Machine-learning estimates, not calculations

{"formula": "Ag(111) (Fm-3m)/NbSb2(20-1) (C2/m) junction", "xc": "ML-r2SCAN+rVV10", "work of separation [J/m²]": 1.61}